Estimates, from a fitted model

Columns: ML-estimated refractive index; ML-estimated volume per atom [Å³]; ML-estimated Debye temperature [K]; ML-estimated formation enthalpy [eV/atom]; ML-estimated thermal conductivity κ [W/(m K)]
Si$_{6}$I$_{2}$O$_{11}$ (Cmcm): 1.63, 16.8, 370, -2.77, 4.50
K2NiTe2H12O14: 1.60, 10.3, 360, -1.25, 1.48
Rb2V4Zn3O14: 1.87, 15.5, 310, -2.26, 1.57
MgHO$_{2}$: 1.61, 8.6, 640, -2.04, 12.5
GdY0.9Nd0.1O3: 2.00, 14.7, 440, -3.85, 2.40
TiZnFe2O6: 2.44, 10.5, 540, -2.19, 4.67
calcium tantalum zinc oxide Ca$_{3}$Ta$_{2}$ZnO$_{9}$: 2.03, 12.1, 430, -3.14, 1.98
ErNO3 (Pnma): 1.84, 12.2, 340, -1.97, 1.90